# Properties predicted by machine learning for real and hypothetical materials (not calculations)

Q: What does ML-r2SCAN+rVV10 give for La2LiPSe2 (P-3m1)?
A: The cohesive energy of the solid is 5.14 eV per atom.

Task: estimate the ML-r2SCAN+rVV10 result for a-Ta34.8O21.5N43.7 (remark: a learned potential made the glass).
Answer: mean cationic coordination number ⟨CN⟩ 5.34